tetragonal Ta$_{3}$Sc$_{2}$Hf$_{2}$C$_{4}$ (110) (P4mm) by ML-RPBE → DFT-RPBE CO adsorption energy -3.19 eV
orthorhombic Ni$_{2}$In$_{3}$La$_{3}$ (010) (Cmcm) by ML-RPBE → DFT-RPBE adsorption energy E$_{ads}$ of N -1.06 eV
orthorhombic CrZn$_{2}$S$_{3}$ (110) (Imm2) by ML-RPBE → DFT-RPBE adsorption energy E$_{ads}$ of Cl -0.60 eV
orthorhombic Sn$_{2}$WTh (100) (Pnma) by ML-RPBE → DFT-RPBE CO adsorption energy -1.37 eV
hexagonal MgPtAl (0001) (P6$_{3}$/mmc) by ML-RPBE → DFT-RPBE OH adsorption energy -1.21 eV
orthorhombic SnSr$_{2}$S$_{4}$ (201) (Pbam) by ML-RPBE → DFT-RPBE adsorption energy E$_{ads}$ of H 0.16 eV
TiC (Fm-3m), (100) surface by ML-RPBE → DFT-RPBE CH$_{3}$ adsorption energy 0.72 eV
Ti9V2CoO3 (C2/m), (100) surface by ML-RPBE → DFT-RPBE adsorption energy E$_{ads}$ of H -0.99 eV
tetragonal SnZnAs$_{2}$ (110) (I$\bar{4}$2d) by an ML model of the study of adsorption in HSE06+D4 (starting from r2SCAN's structures) → adsorption energy E$_{ads}$ of CO calculated using HSE06 with the D4 dispersion correction -0.46 eV
hexagonal Sn$_{6}$Cr$_{6}$Mg (0001) (P6/mmm) by an ML model of the study of adsorption in HSE06 (starting from r2SCAN's structures) → HSE06 ΔE$_{ads}$(Cl) -1.65 eV
ZnTiB4 (P6/mmm), (0001) surface by an ML model of the study of adsorption in HSE06 (starting from r2SCAN's structures) → COOH adsorption energy (HSE06) -0.84 eV
orthorhombic ZnNiY (130) (Cmcm) by ML-r2SCAN → energy of hydrogen adsorption with the regularized-restored SCAN (r²SCAN) functional -0.76 eV
cubic Cd$_{3}$HgTe$_{4}$ (100) (P$\bar{4}$3m) by an ML model of the study of adsorption in HSE06 (starting from r2SCAN+rVV10's structures) → HSE06 ΔE$_{ads}$(S) 0.86 eV
rhombohedral NbHfC$_{2}$ (10$\bar{1}$4) (R$\bar{3}$m) by ML-RPBE → DFT-RPBE adsorption energy E$_{ads}$ of H 0.05 eV
orthorhombic LaKSi (001) (Immm) by ML-RPBE → DFT-RPBE adsorption energy E$_{ads}$ of H -0.05 eV
cubic Zn$_{3}$CdS$_{4}$ (110) (P$\bar{4}$3m) by ML-RPBE → DFT-RPBE CO adsorption energy -0.25 eV
tetragonal AlNi$_{2}$Sc$_{2}$ (211) (P4/mbm) by ML-RPBE → DFT-RPBE adsorption energy E$_{ads}$ of H -0.65 eV
monoclinic Fe$_{2}$AlCu$_{6}$ (001) (P2$_{1}$/m) by an ML model of the study of adsorption in HSE06+D4 (starting from r2SCAN's structures) → adsorption energy E$_{ads}$ of OH calculated using HSE06 with the D4 dispersion correction -0.57 eV
tetragonal Pd$_{5}$Ag (103) (P4/mmm) by an ML model of the study of adsorption in HSE06 (starting from r2SCAN's structures) → CO adsorption energy (HSE06) -2.02 eV
La2AuZn3 (Fmmm), (111) surface by an ML model of the study of adsorption in HSE06 (starting from r2SCAN's structures) → HSE06 ΔE$_{ads}$(O) -2.03 eV
rhombohedral ZnNi$_{2}$Ba$_{2}$ (12$\bar{3}$2) (R$\bar{3}$m) by ML-RPBE → DFT-RPBE adsorption energy E$_{ads}$ of O -1.66 eV
Pt3ScO6 (Cmmm), (131) surface by ML-RPBE → DFT-RPBE OH adsorption energy 0.17 eV
LaBeSi2 (C2/m), (100) surface by ML-r2SCAN → energy of chlorine adsorption with the regularized-restored SCAN (r²SCAN) functional -2.42 eV
trigonal Mo$_{2}$SeO$_{3}$ (11$\bar{2}$0) (P3m1) by ML-RPBE → DFT-RPBE adsorption energy E$_{ads}$ of H -0.66 eV